* AgInTe2 (001)/BaMg2Bi2 (0001) interface, fit 2: ML-r2SCAN+rVV10 with HSE06 band edges barrier height for holes going from AgInTe2 to BaMg2Bi2 -0.65 eV
* YF3 (010)/RbYS2 (0001) interface: ML-r2SCAN+rVV10 with HSE06 band edges barrier height for holes going from YF3 to RbYS2 -7.25 eV
* Fm-3m CaF2(111) on P63mc BeO(10-10): ML-r2SCAN+rVV10 with HSE06 band edges barrier height for holes going from CaF2 to BeO -2.18 eV
* P63mc InN(10-10) on Amm2 BaTiO3(100): ML-r2SCAN+rVV10 with HSE06 band edges barrier height for holes going from InN to BaTiO3 1.42 eV
* InGaSb2 (001) [zincblende (100)]/Al5C3N (0001) interface: ML-r2SCAN+rVV10 with HSE06 band edges barrier height for holes going from InGaSb2 to Al5C3N 1.58 eV
* P3121 BeF2(10-10) on R-3c ScBO3(10-11): ML-r2SCAN+rVV10 with HSE06 band edges barrier height for holes going from BeF2 to ScBO3 -3.02 eV
* F-43m BN(110) on Pm-3m TlBr(110): ML-r2SCAN+rVV10 with HSE06 band edges barrier height for holes going from BN to TlBr -1.41 eV
* AlF3 (01-12)/Cu2GeSe3 (010) interface: ML-r2SCAN+rVV10 with HSE06 band edges barrier height for holes going from AlF3 to Cu2GeSe3 -6.93 eV
* ThO2 (110)/hexagonal GaN (11-20) interface: ML-r2SCAN+rVV10 with HSE06 band edges barrier height for holes going from ThO2 to GaN -1.62 eV
* BaO (100)/KBiS2 (10-14) interface: ML-r2SCAN+rVV10 with HSE06 band edges barrier height for holes going from BaO to KBiS2 -0.60 eV
* Cs2O (0001)/NaYS2 (0001) interface: ML-r2SCAN+rVV10 with HSE06 band edges barrier height for holes going from Cs2O to NaYS2 1.49 eV
* SnS2 (0001)/Cu2O (110) interface: ML-r2SCAN+rVV10 with HSE06 band edges barrier height for holes going from SnS2 to Cu2O -1.24 eV